Machine-learning estimates for possibly hypothetical materials (not calculations).

[ML-r2SCAN] P62Si33B5 glass (2.400 g/cm3) (remark: a learned potential made the glass): static dielectric constant ε0 = 16.4
[ML-r2SCAN+rVV10] monolayer PtSe2/Pd(100): unrelaxed work of adhesion = 1.79 J/m²
[ML-PBEsol] CaTaB4 [P6/mmm]: predicted band gap Eg = 0.00 eV
[ML-r2SCAN] HfIrSc2 [Cmcm], neutral Hf vacancy defect, μ_Hf at the Hf-rich limit: defect formation enthalpy ΔHf = 2.70 eV
[ML-r2SCAN] Y3TeO7 [Cmcm]: predicted band gap Eg = 0.00 eV
[ML-r2SCAN+rVV10 with HSE06 band edges] Pnma BiF3(100) grown on R-3m B(10-11): VBO (BiF3 relative to B) = -3.97 eV
[ML-r2SCAN] HfO2-SnO2-In2O3-ZnO glass (29.4 mol% SnO2, 13 mol% In2O3 and 7.9 mol% ZnO, balance HfO2) (remark: a learned potential made the glass): static dielectric constant ε0 = 16.9
[ML-r2SCAN+rVV10] Ir(111) on CaO(110) (rock salt structure) (remark: this method failed a lab check): interfacial work of separation = 1.71 J/m²